Properties predicted by machine learning for possibly hypothetical materials

According to ML-r2SCAN+U and HSE06, Li2Ni2GaAlO6 (space group C2) has an optical dielectric constant of 3.73.